Surrogate-model predictions

3C-SiC [F-43m], complex of gallium replacing a carbon atom and magnesium replacing a carbon atom / ML-predicted HSE06 / fixed-charge binding energy for Ga_C(0) + Mg_C(+1) → Ga_C–Mg_C(+1): 1.51 eV
zinc-blende InP, Al_In-P_i complex / ML-HSE06 / binding energy of the complex formed via Al_In(0) + P_i(+3) → Al_In–P_i(+3): 0.36 eV